## a-B27Si61W12 (2.802 g/cc)
ML-r2SCAN+rVV10 results
remark: a learned potential made the glass
Young's modulus: 189 GPa

## a-SiZnOxNy (Si:Zn = 69:31, O:N = 80:20)
ML-r2SCAN+rVV10 results
remark: a learned potential made the glass
Young's modulus: 92 GPa

## amorphous Al71Ba14Zr10Si5 oxide
ML-r2SCAN+rVV10 results
remark: a learned potential made the glass
Young's modulus: 106 GPa

## a-Ti0.56B0.44O1.78
ML-r2SCAN+rVV10 results
remark: a learned potential made the glass
Young's modulus: 83 GPa

## amorphous Sb16Se73S11
ML-r2SCAN+rVV10 results
remark: a learned potential made the glass
Young's modulus: 14 GPa

## a-SiAlOxNy (Si:Al = 93:7, O:N = 29:71)
ML-r2SCAN+rVV10 results
remark: a learned potential made the glass
Young's modulus: 210 GPa

## a-Hf0.52Zr0.22Nb0.15Al0.11O2.02
ML-r2SCAN+rVV10 results
remark: a learned potential made the glass
Young's modulus: 137 GPa

## amorphous In21Si10Te69
ML-r2SCAN+rVV10 results
remark: a learned potential made the glass
Young's modulus: 21 GPa

## amorphous Sb5Te89Se6
ML-r2SCAN+rVV10 results
remark: a learned potential made the glass
Young's modulus: 19 GPa

## a-SiTaOxNy (Si:Ta = 70:30, O:N = 29:71)
ML-r2SCAN+rVV10 results
remark: a learned potential made the glass
Young's modulus: 170 GPa

## a-AlBaZrSiOxNy (Al:Ba:Zr:Si = 36:23:23:18, O:N = 46:54)
ML-r2SCAN+rVV10 results
remark: a learned potential made the glass
Young's modulus: 104 GPa

## amorphous W57Ge24Zn12Al7 oxide
ML-r2SCAN+rVV10 results
remark: a learned potential made the glass
Young's modulus: 41 GPa